Approximate values from a learned model for known or invented materials (not calculations).

Q: What does ML-DFT-r2SCAN give for hexagonal ordered ScAl0.4In0.6S3 (space group P6_1, hexagonal)?
A: The optical dielectric constant is 6.29.

Task: estimate the ML-r²SCAN+U and HSE06 result for monoclinic CrF3·2H2O (space group P2_1/c, monoclinic).
Answer: optical dielectric constant 2.26

Q: What does ML-DFT-r2SCAN give for triclinic C3H3KN10O2 (space group P-1, triclinic)?
A: The electronic contribution to the dielectric constant from r2SCAN is 2.68.

Q: What does ML-DFT-r2SCAN give for hexagonal AgLa3GeS7 (space group P6_3, hexagonal)?
A: The optical dielectric constant is 6.72.

Task: estimate the ML-DFT-r2SCAN result for monoclinic AlLuO2F2 (space group C2/c, monoclinic).
Answer: optical dielectric constant 2.97

Q: What does ML-DFT-HSE06 give for orthorhombic ordered Mg0.75Zn0.25Te0.125S0.875 (space group P2_12_12_1, orthorhombic)?
A: The optical dielectric constant is 4.28.

Q: What does ML-DFT-r2SCAN give for PtNb2O6 (space group C2/c)?
A: The electronic contribution to the dielectric constant from r2SCAN is 7.19.

Q: What does ML-DFT-r2SCAN give for Ba6RaMgSi2O12 (space group Fmm2)?
A: The optical dielectric constant is 3.52.